1L-MoSSe (S side down)/HfTe2 interface; ML-r²SCAN+rVV10 with HSE06 band edges (remark: this method failed a lab check); Schottky barrier height for electrons: 0.50 eV
1L-ZrNCl/graphite interface; ML-r²SCAN+rVV10 with HSE06 band edges (remark: this method failed a lab check); Schottky barrier height for electrons: 0.24 eV
1L-SnS/Pb(100) interface; ML-r²SCAN+rVV10 with HSE06 band edges (remark: this method failed a lab check); Schottky barrier height for electrons: 0.83 eV
monolayer h-BN on HfN(100); ML-r²SCAN+rVV10 with HSE06 band edges (remark: this method failed a lab check); Schottky barrier height for electrons: 0.75 eV
1L-ZrSe2/Ir(110) interface; ML-r²SCAN+rVV10 with HSE06 band edges (remark: this method failed a lab check); Schottky barrier height for electrons: 0.48 eV
1L-WSe2/Sc(0001) interface; ML-r²SCAN+rVV10 with HSE06 band edges (remark: this method failed a lab check); Schottky barrier height for electrons: 0.69 eV
monolayer BiOCl on IrO2(110); ML-r²SCAN+rVV10 with HSE06 band edges (remark: this method failed a lab check); Schottky barrier height for electrons: 0.33 eV
monolayer MoSi2N4 on TiTe2; ML-r²SCAN+rVV10 with HSE06 band edges (remark: this method failed a lab check); Schottky barrier height for electrons: 1.36 eV
1L-WSi2N4/Au(111) interface; ML-r²SCAN+rVV10 with HSE06 band edges (remark: this method failed a lab check); Schottky barrier height for electrons: 1.56 eV
1L-WS2/As(01-12) interface; ML-r²SCAN+rVV10 with HSE06 band edges (remark: this method failed a lab check); Schottky barrier height for electrons: 0.65 eV
monolayer MoS2 on NbSe2; ML-r²SCAN+rVV10 with HSE06 band edges (remark: this method failed a lab check); Schottky barrier height for electrons: 1.42 eV
1L-BiOBr/VTe2 interface; ML-r²SCAN+rVV10 with HSE06 band edges (remark: this method failed a lab check); Schottky barrier height for electrons: -0.01 eV